Machine-learning estimates, not calculations

Crystal & Theory & Remark & Work of separation [J/m^2] \\
\hline
P-4m2 AlGaAs2(100) [zincblende (110)] on R-3 CaSnF6(01-12) & ML-r²SCAN+rVV10 & - & 0.82 \\
Cmc2_1 MoP2(010)/I4/mcm CsN3(101) stack & ML-r²SCAN+rVV10 & this method failed a lab check: work of separation & 0.43 \\
Be(0001)/B-terminated MgB2(0001) & ML-r²SCAN+rVV10 & this method has passed no lab check, and failed one on pairs that react & 4.32 \\
Pnma Ni2Ge(101)/Fm-3m Co2FeSi(110) stack & ML-r²SCAN+rVV10 & - & 3.67 \\
P6/mmm ZrB2(10-11)/Fm-3m HfN(100) stack & ML-r²SCAN+rVV10 & - & 2.46 \\
NiAl(110)/Si-terminated W5Si3(110) & ML-r²SCAN+rVV10 & this method has passed no lab check, and failed one on pairs that react & 2.83 \\
P-3m1 Sb2Te(0001)/P-6m2 WC(10-11) stack & ML-r²SCAN+rVV10 & - & 1.69 \\
Im-3m Ta(111) on F-43m CdS(111)B & ML-r²SCAN+rVV10 & this method failed a lab check: work of separation & 2.93 \\